# Values estimated by a neural network for known or invented materials

ML-r2SCAN predicts that a NiGe/ZnTe(110) Schottky contact has an interfacial energy of 1.23 J/m².
ML-r2SCAN+rVV10 predicts that amorphous Ga0.51Nb0.31Sn0.18O1.9 (remark: a learned potential made the glass) has an elastic modulus (E) of 99 GPa.
ML-HSE06 predicts that a (11-20)-oriented surface of AgBiO2 (R-3m) (from the bulk band edges) has a valence band maximum below the vacuum level of 5.02 eV.
ML-r2SCAN gives a (010)-oriented surface of Ca4AgAuN (Cmcm) a surface energy per unit area of 0.63 J/m².
ML-r2SCAN predicts that ErPt2 on InGaAs2(110) has an interfacial energy of 0.44 J/m².
ML-r2SCAN with HSE06 band edges gives Se_F in CaF2 (Fm-3m) (remark: further charges may be stable) a trap level E_t − E_v (0/+1) of 3.79 eV.
ML-r2SCAN+rVV10 with HSE06 band edges predicts that S_Te in Bi2TeS2 (R3m) (remark: further charges may be stable) has a trap level E_t − E_v (-1/0) of 1.42 eV.
ML-r2SCAN predicts that V3Pt on diamond(111) has an interfacial energy of 3.30 J/m².
ML-r2SCAN gives a dilute Se solute in Ag (P63/mmc) a solution energy referenced to the solute's elemental chemical potential of 0.10 eV.
ML-r2SCAN with HSE06 band edges gives Nb3Au2 on ZnS(001) (remark: this method failed a lab check) an n-type Schottky barrier height of 1.20 eV.
ML-r2SCAN+rVV10 gives amorphous Si66B18Al12Ca4 oxynitride with 55% N (remark: a learned potential made the glass) an elastic modulus (E) of 150 GPa.
ML-r2SCAN predicts that a (001)-oriented surface of BaRu2P2 (I4/mmm) has a r2SCAN-calculated adsorption energy E_ads for H2O of -0.75 eV.